Machine-learning estimates, not calculations

monoclinic HfO2 (P21/c, no. 14), lithium–silicon complex (Li(i)–Si(O)); ML-predicted HSE; complex binding energy for Si(O)⁰ + Li(i)⁺¹ → (Si(O)-Li(i))⁺¹ (isolated defects minus complex): 0.46 eV
4H-SiC, cobalt–magnesium complex (Co(i)–Mg(Si)); ML-estimated HSE; complex binding energy for neutral pair from neutral constituents (isolated defects minus complex): 3.98 eV